formula; space group; method; remark; highest phonon wavenumber at q = 0 (without LO–TO splitting) [cm-1]
Bi2O9S3; Pnma; ML-r2SCAN meta-GGA; without LO-TO splitting; 1077